Machine-learning estimates, not calculations

{"formula": "Fm-3m ScSe(100) on P212121 Ag2SiO3(001)", "xc": "ML-r²SCAN+rVV10", "remark": "this method failed a lab check: work of separation", "work of separation W_sep [J/m^2]": 2.05}
{"formula": "I4/mcm V5Si3(110) on Fm-3m Co2MnSi(110)", "xc": "ML-r²SCAN+rVV10", "work of separation W_sep [J/m^2]": 4.41}
{"formula": "Immm RbO(001) on Fm-3m LiI(100)", "xc": "ML-r²SCAN+rVV10", "work of separation W_sep [J/m^2]": 0.24}
{"formula": "Fm-3m Ac(110) deposited on I-42d MgSiAs2(101)", "xc": "ML-r²SCAN+rVV10", "remark": "this method failed a lab check: work of separation", "work of separation W_sep [J/m^2]": 1.87}